A fitted model's guesses for materials that may not exist.

- HfGeTe$_{4}$(010) deposited on AlInP$_{2}$(100) [zincblende (110)]: ML-r2SCAN+rVV10 with HSE06 band edges band offset VBM(HfGeTe$_{4}$) − VBM(AlInP$_{2}$) 0.78 eV
- Fm-3m Rb2S(111) on P3121 AlAsO4(0001): ML-r2SCAN+rVV10 with HSE06 band edges band offset VBM(Rb$_{2}$S) − VBM(AlAsO$_{4}$) 3.46 eV
- AlP(100) deposited on In$_{2}$Se$_{3}$(10$\bar{1}$0): ML-r2SCAN+rVV10 with HSE06 band edges band offset VBM(AlP) − VBM(In$_{2}$Se$_{3}$) -0.06 eV
- P(010) deposited on Sr$_{3}$BiN(100): ML-r2SCAN+rVV10 with HSE06 band edges band offset VBM(P) − VBM(Sr$_{3}$BiN) -0.05 eV
- P-421m BaTe3(001) on F-43m LiAlSi(110), fit 2: ML-r2SCAN+rVV10 with HSE06 band edges band offset VBM(BaTe$_{3}$) − VBM(LiAlSi) -0.91 eV
- AgCl(110) deposited on AgScO$_{2}$(0001): ML-r2SCAN+rVV10 with HSE06 band edges band offset VBM(AgCl) − VBM(AgScO$_{2}$) -0.13 eV
- Tb$_{2}$O$_{2}$Te(101) deposited on Ba$_{3}$V$_{2}$O$_{8}$(0001): ML-r2SCAN+rVV10 with HSE06 band edges (remark: 4f levels left out) band offset VBM(Tb$_{2}$O$_{2}$Te) − VBM(Ba$_{3}$V$_{2}$O$_{8}$) 3.72 eV
- P-3m1 MgO2H2(0001) on I-42d CuInS2(110), fit 2: ML-r2SCAN+rVV10 with HSE06 band edges band offset VBM(MgO$_{2}$H$_{2}$) − VBM(CuInS$_{2}$) -0.52 eV
- CaCd$_{2}$As$_{2}$(0001) deposited on Sb$_{2}$Te$_{2}$Se(0001): ML-r2SCAN+rVV10 with HSE06 band edges band offset VBM(CaCd$_{2}$As$_{2}$) − VBM(Sb$_{2}$Te$_{2}$Se) 0.56 eV
- cubic CdSe(110) deposited on SrHCl(001): ML-r2SCAN+rVV10 with HSE06 band edges band offset VBM(CdSe) − VBM(SrHCl) 0.87 eV
- Ar(111) deposited on Ba$_{3}$V$_{2}$O$_{8}$(0001): ML-r2SCAN+rVV10 with HSE06 band edges band offset VBM(Ar) − VBM(Ba$_{3}$V$_{2}$O$_{8}$) -5.54 eV
- LiH(100) deposited on XeF$_{2}$(101), coincidence cell 2: ML-r2SCAN+rVV10 with HSE06 band edges band offset VBM(LiH) − VBM(XeF$_{2}$) 2.79 eV
- HfS$_{2}$(0001) deposited on Si(100), coincidence cell 3: ML-r2SCAN+rVV10 with HSE06 band edges band offset VBM(HfS$_{2}$) − VBM(Si) -0.80 eV
- Pna21 ZnCl2(010) on P-31m SrSb2O6(11-20): ML-r2SCAN+rVV10 with HSE06 band edges band offset VBM(ZnCl$_{2}$) − VBM(SrSb$_{2}$O$_{6}$) 0.76 eV
- PrScO$_{3}$(100) deposited on Rb$_{2}$O(111): ML-r2SCAN+rVV10 with HSE06 band edges (remark: 4f levels left out) band offset VBM(PrScO$_{3}$) − VBM(Rb$_{2}$O) -3.14 eV
- YTaO$_{4}$(001) deposited on BaO(100): ML-r2SCAN+rVV10 with HSE06 band edges band offset VBM(YTaO$_{4}$) − VBM(BaO) -2.12 eV
- Fm-3m RbBr(100) on Fm-3m MgO(100): ML-r2SCAN+rVV10 with HSE06 band edges band offset VBM(RbBr) − VBM(MgO) -0.51 eV
- ZnGa$_{2}$S$_{4}$(100) deposited on AlN(11$\bar{2}$0): ML-r2SCAN+rVV10 with HSE06 band edges band offset VBM(ZnGa$_{2}$S$_{4}$) − VBM(AlN) -1.06 eV
- Fm-3m KF(100) on I-42d ZnSnAs2(110): ML-r2SCAN+rVV10 with HSE06 band edges band offset VBM(KF) − VBM(ZnSnAs$_{2}$) -4.30 eV
- K$_{2}$O(111) deposited on Ag$_{2}$ZnSnS$_{4}$(103): ML-r2SCAN+rVV10 with HSE06 band edges band offset VBM(K$_{2}$O) − VBM(Ag$_{2}$ZnSnS$_{4}$) 0.51 eV
- RuSi(110) deposited on Si$_{2}$CN$_{4}$(100): ML-r2SCAN+rVV10 with HSE06 band edges band offset VBM(RuSi) − VBM(Si$_{2}$CN$_{4}$) 2.26 eV
- Pnma CaSc2O4(100) on C2/m Ga2O3(100), fit 2: ML-r2SCAN+rVV10 with HSE06 band edges band offset VBM(CaSc$_{2}$O$_{4}$) − VBM(Ga$_{2}$O$_{3}$) 1.17 eV
- Bi$_{2}$OS$_{2}$(001) deposited on Cu$_{2}$O(110): ML-r2SCAN+rVV10 with HSE06 band edges band offset VBM(Bi$_{2}$OS$_{2}$) − VBM(Cu$_{2}$O) -0.58 eV
- P21/c HfO2(10-1) on P4/mmm Ca3BN3(100): ML-r2SCAN+rVV10 with HSE06 band edges band offset VBM(HfO$_{2}$) − VBM(Ca$_{3}$BN$_{3}$) -3.45 eV